Approximate values: calculated results with some random noise added.

What does approximate hybrid DFT (HSE06) give for the metastable transition level ε(-/0) measured from the VBM of the H interstitial in rocksalt MgO? 3.59 eV.
The approximate DFT (r2SCAN) metastable transition level ε(3-/2-) measured from the VBM for a Li atom occupying a Zn lattice site paired with a Ga vacancy in InGaZnO₄ (P2/m, No. 10, long-range-ordered alloy) (remark: Li_Zn–v_Ga(-3) can rearrange into a lower defect; Li_Zn–v_Ga can rearrange into a lower defect) is about 0.77 eV.
When Li on Ga's site next to P on N's site in wurtzite GaN (P63mc) (remark: Li_Ga–P_N can rearrange into a lower defect) is treated with approximate hybrid DFT (HSE06), the metastable transition level ε(-/0) measured from the VBM is 1.39 eV.
Approximate DFT (r2SCAN) metastable transition level ε(4-/3-) measured from the VBM for a Ti atom occupying a Hf lattice site paired with a Hf vacancy in zircon-type HfSiO₄ (remark: Ti_Hf–v_Hf(-4) may not be converged): about 1.43 eV.
